Task: estimate the ML-r²SCAN result for SrCu₂Fe₅ (Immm).
Answer: plasma frequency 4.27 eV

Q: What does ML-r²SCAN+rVV10 give for Lu4Se2As (R-3m)?
A: The plasma frequency is 2.69 eV.

Task: estimate the ML-r²SCAN result for PdPt2 (I4/mmm).
Answer: plasma frequency 7.53 eV

Q: What does ML-r²SCAN give for NbIr₃Au₂ (P4/mmm)?
A: The plasma frequency is 5.64 eV.

Q: What does ML-r²SCAN+U give for AgNiIrO₆ (P-31c)?
A: The plasma frequency is 1.40 eV.

Q: What does ML-r²SCAN give for La₅In₃B (P6₃/mcm)?
A: The plasma frequency is 1.79 eV.

Q: What does ML-r²SCAN+rVV10, from the Fermi surface give for Hf₂Ta₂Ge₂TeSe₁₀ (P-3m1)?
A: The mean plasma frequency is 1.40 eV.

Q: What does ML-r²SCAN give for Ti3TaZn (C2/m)?
A: The plasma frequency is 2.37 eV.